Estimates for ideal, clean interfaces

Task: estimate the estimated r2SCAN+rVV10 result for monoclinic CoGe(001) with a cubic LaH₂(111) overlayer.
Answer: ideal work of separation 2.81 J m⁻²

Q: What does estimated r2SCAN+rVV10 give for orthorhombic Sr₂Si(001) with an AlB2-type YSi₂(10-11) overlayer (remark: this method failed a lab check: work of separation)?
A: The ideal work of separation is 1.16 J m⁻².

Task: estimate the estimated r2SCAN+rVV10 result for rhombohedral YOF(0001) with a hexagonal Zr(10-10) overlayer (remark: this method failed a lab check: work of separation).
Answer: ideal work of separation 1.01 J m⁻²

Task: estimate the estimated r2SCAN+rVV10 result for rhombohedral RbHoSe₂(10-14) with a hexagonal Ti₅Si₃(10-10) overlayer (remark: this method failed a lab check: work of separation).
Answer: ideal work of separation 1.47 J m⁻²

Task: estimate the estimated r2SCAN+rVV10 result for tetragonal SrNb₄O₆(001) with a C15 YNi₂(110) overlayer.
Answer: ideal work of separation 2.09 J m⁻²

Task: estimate the estimated r2SCAN+rVV10 result for tetragonal W₅Si₃(110) with a tetragonal Ta₂Se(001) overlayer.
Answer: ideal work of separation 1.22 J m⁻²

Task: estimate the estimated r2SCAN+rVV10 result for a Cu(111)/NbC(001) stack (remark: this method has passed no lab check, and failed one on pairs that react).
Answer: ideal work of separation 2.39 J m⁻²

Q: What does estimated r2SCAN+rVV10 give for L21 Co₂FeAl(110) with an α2-Ti₃Al(20-21) overlayer?
A: The ideal work of separation is 4.61 J m⁻².

Task: estimate the estimated r2SCAN+rVV10 result for P63/mmc Ti(0001) on Fd-3m ZnGa2O4(111) (remark: this method failed a lab check: work of separation).
Answer: ideal work of separation 3.99 J m⁻²

Task: estimate the estimated r2SCAN+rVV10 result for tetragonal CdZnTe₂(100) [zincblende (110)] with an α-Pt₂Si(101) overlayer (remark: this method failed a lab check: work of separation).
Answer: ideal work of separation 1 J m⁻²

Task: estimate the estimated r2SCAN+rVV10 result for P6222 NbGe2(10-10) on P213 PdGa(110).
Answer: ideal work of separation 3.19 J m⁻²

Task: estimate the estimated r2SCAN+rVV10 result for trigonal La₂O₂Se(0001) with a trigonal SrSb₂O₆(11-20) overlayer.
Answer: ideal work of separation 1.43 J m⁻²

Task: estimate the estimated r2SCAN+rVV10 result for tetragonal Ta₂Si(101) with a trigonal Ta₂C(0001) overlayer.
Answer: ideal work of separation 4.82 J m⁻²

Q: What does estimated r2SCAN+rVV10 give for 1T-PdTe₂(0001) with a fcc Al(110) overlayer?
A: The ideal work of separation is 1.08 J m⁻².

Task: estimate the estimated r2SCAN+rVV10 result for a Ta(110)/NbB(010) stack (remark: this method has passed no lab check, and failed one on pairs that react).
Answer: ideal work of separation 4.76 J m⁻²

Q: What does estimated r2SCAN+rVV10 give for bcc Na(110) with a hexagonal WC(11-20) overlayer?
A: The ideal work of separation is 1.56 J m⁻².

Q: What does estimated r2SCAN+rVV10 give for a NiAl(110)/B-ended TiB₂(0001) stack (remark: this method has passed no lab check, and failed one on pairs that react)?
A: The ideal work of separation is 3.89 J m⁻².

Task: estimate the estimated r2SCAN+rVV10 result for MAX-phase Ti₂AlN(0001) with a bcc Li(100) overlayer.
Answer: ideal work of separation 2.05 J m⁻²

Task: estimate the estimated r2SCAN+rVV10 result for P63mc PbI2(0001) on R-3m KBiS2(10-14).
Answer: ideal work of separation 0.24 J m⁻²

Q: What does estimated r2SCAN+rVV10 give for cubic Cs₂GeF₆(110) with a hexagonal NiAs(10-10) overlayer (remark: this method failed a lab check: work of separation)?
A: The ideal work of separation is 0.18 J m⁻².

Q: What does estimated r2SCAN+rVV10 give for cubic Ca(110) with a η′-Cu₆Sn₅(001) overlayer?
A: The ideal work of separation is 2.05 J m⁻².

Q: What does estimated r2SCAN+rVV10 give for β-BeO₂H₂(001) with a hexagonal Zn(0001) overlayer (remark: this method failed a lab check: work of separation)?
A: The ideal work of separation is 0.31 J m⁻².

Task: estimate the estimated r2SCAN+rVV10 result for β-PbF₂(110) with a bcc Cs(100) overlayer (remark: this method failed a lab check: work of separation).
Answer: ideal work of separation 0.4 J m⁻²

Q: What does estimated r2SCAN+rVV10 give for cubic LiCl(100) with a C15 YNi₂(100) overlayer (remark: this method failed a lab check: work of separation)?
A: The ideal work of separation is 0.6 J m⁻².